ML-r2SCAN predicts that Ba4Nb2O9 (space group P321) has an ε_s of 18.
ML-r²SCAN+rVV10 with HSE06 band edges gives Fm-3m PaN(100) on I41/a CaMoO4(001) (remark: this method failed a lab check) an electron injection barrier of 0.4 eV.